Within ML-HSE06 hybrid DFT, Pt2Cu2Ga3Ge [Pmmn] is found to have an estimated E_gap of 0.00 eV. GdAlTiO5 [Pbam] was studied in ML-HSE06 hybrid DFT, where its estimated E_gap equals 4.78 eV. RbLiSeO3·2H2O [P1] was studied in ML-HSE06 hybrid DFT, where its estimated E_gap equals 6.13 eV. Within ML-HSE06 hybrid DFT, ZnSnSbAs [Cc] is found to have an estimated E_gap of 0.54 eV. Within ML-HSE06 hybrid DFT, Ti2CF2 [P-3m1] is found to have an estimated E_gap of 0.00 eV. Within ML-HSE06 hybrid DFT, CsNaCuNiIr2O8 [P3m1] is found to have an estimated E_gap of 0.19 eV. Within ML-HSE06 hybrid DFT, C3H6ClN3O4 [Cmc21] is found to have an estimated E_gap of 4.51 eV. Ba3Ce2V3InFeO17 [P-1] was studied in ML-HSE06 hybrid DFT, where its estimated E_gap equals 1.66 eV. C14H18O10S2 [Cmm2] was studied in ML-HSE06 hybrid DFT, where its estimated E_gap equals 4.71 eV. Within ML-HSE06 hybrid DFT, Sr3Sn2S7 [Pbam] is found to have an estimated E_gap of 1.29 eV. Gd2MoWN6 [P21/m] was studied in ML-HSE06 hybrid DFT, where its estimated E_gap equals 2.33 eV. Zr2Te [Cmcm] was studied in ML-HSE06 hybrid DFT, where its estimated E_gap equals 0.00 eV. Within ML-HSE06 hybrid DFT, K3Ce2BiSe6 [C2/m] is found to have an estimated E_gap of 3.06 eV. Within ML-HSE06 hybrid DFT, Na6Zr4GeMo9O40 [P2/c] is found to have an estimated E_gap of 4.53 eV. Cu2OF2 [P42/mcm] was studied in ML-HSE06 hybrid DFT, where its estimated E_gap equals 3.79 eV. Within ML-GW (G0W0 from r2SCAN), Ge3OS2 [P21/m] is found to have an estimated E_gap of 1.67 eV. CoGaBr6 [C2/m] was studied in ML-HSE06 hybrid DFT, where its estimated E_gap equals 1.53 eV. Within ML-HSE06 hybrid DFT, magnesium germanium nitride (MgGeN2) [R-3m] is found to have an estimated E_gap of 3.90 eV. Within ML-GW (G0W0 from r2SCAN), BaAl2Gd2O7 [R32] is found to have an estimated E_gap of 6.50 eV. Within ML-HSE06 with spin-orbit coupling, In3AlP4 [P-43m] is found to have an estimated E_gap of 1.97 eV. Within ML-HSE06 hybrid DFT, AgGa5S8 [F-43m] is found to have an estimated E_gap of 0.88 eV. Within ML-HSE06 hybrid DFT, Be4Sb5I [I-4] is found to have an estimated E_gap of 1.32 eV. Within ML-HSE06 hybrid DFT, K2AgGaF6 [R-3] is found to have an estimated E_gap of 4.59 eV. K3Al2Tl9In4Br18 [C2/m] was studied in ML-HSE06 hybrid DFT, where its estimated E_gap equals 2.31 eV.